Estimates from a network trained on simulations for real and hypothetical materials (not first-principles results).

formula & space group & functional & remark & result \\
\hline
Ba3BeO15Se4 & #61 & ML-r²SCAN & - & average linear thermal expansion coefficient at 300 K 13.5 ×10⁻⁶ K⁻¹ \\
Al(Se) alloy at 550 K & - & ML-r²SCAN & - & free energy change per solute atom on segregation from the bulk to grain boundaries -0.91 eV \\
Cmc21 Y3GaO6(110) on Fm-3m BaTe(100) & - & ML-r²SCAN+rVV10 & this method failed a lab check & interfacial work of separation 0.69 J/m^2 \\
Zn0.125Mg0.875S0.6875Te0.3125/InP0.5625Sb0.4375 on InP(001) & - & ML-HSE06 with spin–orbit coupling & this method failed a lab check & E_v(Zn0.125Mg0.875S0.6875Te0.3125) - E_v(InP0.5625Sb0.4375) -1.42 eV \\